Estimates, from a fitted model

Columns: ML-estimated elastic constant C12 [GPa]; ML-estimated Young modulus [gigapascals]; ML-estimated volume per atom [Å³ per atom]; ML-estimated formation enthalpy [eV/atom]; ML-estimated bulk modulus [gigapascals]
ZnIF, 18.4 28.8 24.1 -1.64 22.6
Al0.04Ga0.76Co6.32W0.88, 168 250 11.61 -0.06 208
Fe3Ni2I4Br6, 20.2 24.9 28.1 -0.59 18.7
magnesium fluosilicate (MgSiF6), 10.5 83 11.46 -3.67 26.4
RbKBr2, 6.0 18.0 38.7 -2.03 14.4
RbGaSe2 (I-42d), 18.5 30.3 30.0 -1.11 26.0
Si3Ni5, 151 199 11.26 -0.49 189
Mg3Ga2Ge3O12, 108 199 10.28 -2.45 155
Hf0.8O1.909Y0.2 (Fm-3m), 106 245 11.98 -3.85 187
Co0.69Rh0.31, 161 242 12.10 -0.01 208
NaGaS2, 29.8 39.3 22.3 -1.18 36.0
Cs1.6Na0.4In3, 13.4 24.5 37.5 -0.28 19.7
Cs2RuF6, 14.2 24.5 19.22 -2.56 19.4
Ta0.9W0.1, 160 208 17.85 -0.03 207
BaSm2IF7, 33.9 62 17.88 -3.98 52
Ce2.75Sm0.25InO0.87, 40.2 89 25.8 -1.40 67
BaAgIr4F15, 47.3 48.7 13.87 -1.86 49.6
Co0.8836Mg0.0564O, 130 176 9.62 -1.40 177
Zr5C2N2, 109 320 13.70 -1.45 205
ErIr2B2C, 174 210 12.28 -0.58 238
Mg2Zn9S11, 55 79 20.3 -1.17 73
Ti0.87Pt1.13, 164 162 15.50 -0.90 209
Fe1.75Ti1.25O4, 131 144 10.90 -2.38 151
Ti3Ge, 84 165 16.29 -0.48 119
Nb0.9Rh0.1, 137 145 17.50 -0.12 194
Ga3Pt, 73 123 16.81 -0.47 116
Zr5Cd3, 60 109 22.1 -0.17 90
Nb0.99Mn0.01, 132 87 18.08 -0.03 176
LiLuCl4, 15.3 28.3 24.2 -2.40 25.5
Fe0.49Ni0.51, 106 203 11.43 -0.06 175
KP3Br16, 5.8 12.9 33.5 -0.56 9.6
Sb4.71W3Se2.29, 63 130 21.8 -0.16 104